Within ML-r2SCAN with hybrid band edges, an a-Ta0.9Zr0.1O1.49N0.64/InGaAs2 gate stack (remark: a learned potential made the glass; this method failed a lab check) is found to have a conduction-band edge of the insulator above that of the semiconductor of 1.49 eV.

Within ML-r2SCAN with hybrid band edges, an a-Al0.5Ag0.5O1.5N0.17/GaN gate stack (remark: a learned potential made the glass; this method failed a lab check) is found to have a conduction-band edge of the insulator above that of the semiconductor of 0.52 eV.

Within ML-r2SCAN with hybrid band edges, amorphous Ti0.6Sm0.4O1.8 on GaN (remark: a learned potential made the glass; this method failed a lab check; 4f levels left out) is found to have a conduction-band edge of the insulator above that of the semiconductor of 0.99 eV.

Within ML-r2SCAN with hybrid band edges, an a-Y0.8Ti0.2O1.6/InP gate stack (remark: a learned potential made the glass; this method failed a lab check) is found to have a conduction-band edge of the insulator above that of the semiconductor of 2.34 eV.

Within ML-r2SCAN with hybrid band edges, an a-Al0.8Si0.2O1.37N0.15/InGaAs2 gate stack (remark: a learned potential made the glass; this method failed a lab check) is found to have a conduction-band edge of the insulator above that of the semiconductor of 3.26 eV.

Within ML-r2SCAN with hybrid band edges, amorphous ZrO2 on monolayer WSe2 (remark: a learned potential made the glass; this method failed a lab check) is found to have a conduction-band edge of the insulator above that of the semiconductor of 1.04 eV.

amorphous Ti1O0.8N0.8 on InAs was studied in ML-r2SCAN with hybrid band edges (remark: a learned potential made the glass; this method failed a lab check), where its conduction-band edge of the insulator above that of the semiconductor equals 1.44 eV.

Within ML-r2SCAN with hybrid band edges, an a-Ta0.6Ba0.4O1.9/GaN gate stack (remark: a learned potential made the glass; this method failed a lab check) is found to have a conduction-band edge of the insulator above that of the semiconductor of 1.88 eV.

an a-Y0.6Sr0.4O0.79N0.34/GaN gate stack was studied in ML-r2SCAN with hybrid band edges (remark: a learned potential made the glass; this method failed a lab check), where its conduction-band edge of the insulator above that of the semiconductor equals 0.57 eV.

an a-HfO1.22N0.52/single-layer WS2 gate stack was studied in ML-r2SCAN with hybrid band edges (remark: a learned potential made the glass; this method failed a lab check), where its conduction-band edge of the insulator above that of the semiconductor equals 1.54 eV.

amorphous Al0.9B0.1N1 on GaN was studied in ML-r2SCAN with hybrid band edges (remark: a learned potential made the glass; this method failed a lab check), where its conduction-band edge of the insulator above that of the semiconductor equals 1.15 eV.

Within ML-r2SCAN with hybrid band edges, amorphous Ta1O1.82N0.45 on monolayer MoTe2 (remark: a learned potential made the glass; this method failed a lab check) is found to have a conduction-band edge of the insulator above that of the semiconductor of 0.27 eV.